Rough figures, taken from calculations and perturbed at random

{"formula": "alpha-quartz SiO2", "sg": "P3221", "case": "Sn on Si's site next to interstitial Na", "xc": "approximate HSE06 hybrid DFT", "Eb for Sn_Si′ + Na_i^{•} ⇌ (Sn_Si-Na_i)^{×} (> 0 is attractive) [eV]": 1.61}
{"formula": "monoclinic HfO2", "sg": "P21/c", "case": "Sn on Hf's site next to a vacancy of Hf", "xc": "approximate HSE06 hybrid DFT", "remark": "Sn_Hf–v_Hf(-4) may not be converged; Sn_Hf–v_Hf can rearrange into a lower defect; v_Hf(-4) may not be converged", "Eb for Fermi level in the middle of the gap (> 0 is attractive) [eV]": 0.13}
{"formula": "sapphire (aluminum oxide)", "case": "Ga–Zn complex (Ga_Al–Zn_Al)", "xc": "approximate HSE06 hybrid DFT", "Eb for Ga_Al^{×} + Zn_Al^{×} ⇌ (Ga_Al-Zn_Al)^{×} (> 0 is attractive) [eV]": -0.23}
{"formula": "alpha-gallium nitride", "case": "B–vacancy complex (B_Ga–V_Ga)", "xc": "approximate HSE06 hybrid DFT", "remark": "B_Ga–v_Ga can rearrange into a lower defect", "Eb for B_Ga^{×} + V_Ga^{×} ⇌ (B_Ga-V_Ga)^{×} (> 0 is attractive) [eV]": 0.61}
{"formula": "4H-SiC", "sg": "P63mc", "case": "Al on Si's site next to F on C's site", "xc": "approximate HSE06 hybrid DFT", "Eb for Fermi level at the conduction band minimum (> 0 is attractive) [eV]": 0.95}
{"formula": "monoclinic zirconium dioxide", "sg": "No. 14", "case": "La–vacancy complex (La_Zr–V_O)", "xc": "approximate HSE06 hybrid DFT", "Eb for La_Zr′ + V_O^{×} ⇌ (La_Zr-V_O)′ (> 0 is attractive) [eV]": 0.22}
{"formula": "β-gallium(III) oxide", "sg": "No. 12", "case": "Ge–Zr complex (Ge_Ga–Zr_Ga)", "xc": "approximate HSE06 hybrid DFT", "Eb for Fermi level at the conduction band minimum (> 0 is attractive) [eV]": -0.52}